Surrogate-model predictions

At the surrogate r2SCAN+rVV10 level, Rh(001) on NaF(110) (rock salt structure) (remark: this method failed a lab check: a work of adhesion's change between two substrates) shows a W_sep of 0.74 J m-2. At the surrogate r2SCAN+rVV10 level, orthorhombic Pb₃O₄(100) with a cubic TmAu(100) overlayer (remark: this method failed a lab check: work of separation) shows a W_sep of 3.85 J m-2. According to surrogate r2SCAN+rVV10, fluorite CaF₂(111) with a cubic K₂PdCl₆(111) overlayer has a W_sep of 0.35 J m-2. According to surrogate r2SCAN+rVV10, half-Heusler ThNiSn(110) with a hexagonal BeO(112̄0) overlayer has a W_sep of 0.72 J m-2.